Machine-learning estimates for real and hypothetical materials

crystal & theory & remark & estimated Eg excluding tail states [eV] \\
\hline
a-As₀.₂₉Sb₀.₁₉Te₀.₅₂ & ML-r²SCAN+D3 & a learned potential made the glass & 1.0 \\